Machine-learning estimates, not calculations

estimated HSE06 gives a complex of In substituting for Ca and Sn substituting for Ca at nearest-neighbour separation in alpha-CaF2 (remark: shallow levels aren't counted) a ε(+1/-1) − E_V of 7.52 eV.
estimated HSE06 gives Sr substituting for Zr and a vacant Zr site on neighbouring sites in monoclinic ZrO2 (P21/c) (remark: shallow levels aren't counted) a transition level above valence band (-2/-4) of 2.2 eV.
estimated HSE06 predicts that tellurium on the oxygen site paired with a V_Zn vacancy in wurtzite ZnO (remark: shallow levels aren't counted) has a transition level above valence band (0/-1) of 1.98 eV.
ML-estimated HSE06 predicts that the F_O-Na_Hf pair in monoclinic HfO2 has a binding energy of the +2 complex of 0.27 eV.
ML-estimated HSE06 predicts that the S_O substitutional defect in the first coordination shell of Fe substituting for Si in alpha-quartz SiO2 (P3221) has a fixed-charge binding energy (q = +1) of 2.36 eV.
ML-estimated HSE06 gives interstitial Cu next to interstitial F in HfZrO4 (Pc) (an ordered alloy) a binding energy in the neutral charge state of 4.23 eV.
estimated HSE06 predicts that C on Ga's site next to interstitial F in monoclinic Ga2O3 (remark: shallow levels aren't counted) has an energy of the +1/0 transition above the valence band top of 1.35 eV.
ML-HSE06 gives Si at a site normally held by W adjacent to the As_Se substitutional defect in bulk 2H-WSe2 a binding energy of the neutral pair of 0.17 eV.